Estimates for ideal, clean interfaces

anti-ThCr2Si2-type La2BiO2(103)/body-centered cubic Nb(100) interface
functional: ML-r2SCAN+rVV10
interface separation energy: 2.24 J m⁻²

tetragonal BaNb7O9(001)/hexagonal LaSeF(10-12) interface
functional: ML-r2SCAN+rVV10
remark: this method failed a lab check: work of separation
interface separation energy: 1.24 J m⁻²

rhombohedral ZnTiO3(10-14)/cubic Y2O3(110) interface
functional: ML-r2SCAN+rVV10
interface separation energy: 1.68 J m⁻²

P63/mmc Ti2AlC(0001) on R-3m NaYS2(10-14)
functional: ML-r2SCAN+rVV10
remark: this method failed a lab check: work of separation
interface separation energy: 1.64 J m⁻²

hexagonal WN(10-10)/tetragonal ZnF2(100) interface
functional: ML-r2SCAN+rVV10
remark: this method failed a lab check: work of separation
interface separation energy: 0.56 J m⁻²

hexagonal AuSn(10-11)/cubic ScPt(111) interface
functional: ML-r2SCAN+rVV10
interface separation energy: 2.44 J m⁻²

fcc Cu(111)/cubic PbS(100) interface
functional: ML-r2SCAN+rVV10
remark: this method failed a lab check: work of separation
interface separation energy: 1.34 J m⁻²

P4/mmm CoPt(101) on P21/m V2O5(001)
functional: ML-r2SCAN+rVV10
remark: this method failed a lab check: work of separation
interface separation energy: 1.02 J m⁻²

tetragonal Li2CN2(100)/t-ZrO2(001) interface
functional: ML-r2SCAN+rVV10
interface separation energy: 1.05 J m⁻²

orthorhombic CaAg(010)/cubic InP(110) interface
functional: ML-r2SCAN+rVV10
remark: this method failed a lab check: work of separation
interface separation energy: 1.47 J m⁻²

Imma BaAg2(011) on I4/m Nb5Te4(110)
functional: ML-r2SCAN+rVV10
interface separation energy: 0.87 J m⁻²

orthorhombic antiperovskite Ba3GeO(010)/rhombohedral CaCN2(01-12) interface
functional: ML-r2SCAN+rVV10
interface separation energy: 0.71 J m⁻²

Pbca HfO2(010) on P4/mbm KAlF4(001)
functional: ML-r2SCAN+rVV10
interface separation energy: 0.26 J m⁻²

I4/mmm NbPd3(101) on P21/m Ir4Si5(001)
functional: ML-r2SCAN+rVV10
interface separation energy: 4.21 J m⁻²

monoclinic Y2MoO6(100)/kesterite-type Cu2ZnSnS4(100) interface
functional: ML-r2SCAN+rVV10
interface separation energy: 1.41 J m⁻²

Ga(010) on Ti2N(101) (anti-rutile structure)
functional: ML-r2SCAN+rVV10
remark: this method has passed no lab check, and failed one on pairs that react
work of interfacial separation per unit area: 2.64 J m⁻²

I-42d ZnSnP2(101) on I4/mmm Sr2ZnN2(110)
functional: ML-r2SCAN+rVV10
interface separation energy: 1.23 J m⁻²

orthorhombic HfSi2(010)/hexagonal AlN(11-20) interface
functional: ML-r2SCAN+rVV10
remark: this method failed a lab check: work of separation
interface separation energy: 3.46 J m⁻²

cubic HfC(100)/orthorhombic VB(010) interface
functional: ML-r2SCAN+rVV10
interface separation energy: 3.86 J m⁻²

hexagonal Re(0001)/face-centered cubic Ag(100) interface
functional: ML-r2SCAN+rVV10
interface separation energy: 3.16 J m⁻²

tetragonal BaCu2O2(001)/cubic BeS(100) interface
functional: ML-r2SCAN+rVV10
interface separation energy: 1.61 J m⁻²

Pnma Pt2Ge3(100) on Cmcm CaAg(010)
functional: ML-r2SCAN+rVV10
interface separation energy: 2.18 J m⁻²

tetragonal Nb3Si2(100)/orthorhombic TiSi(110) interface
functional: ML-r2SCAN+rVV10
interface separation energy: 3.65 J m⁻²

tetragonal FePt(100)/cubic Co3O4(100) interface
functional: ML-r2SCAN+rVV10
remark: this method failed a lab check: work of separation
interface separation energy: 2.96 J m⁻²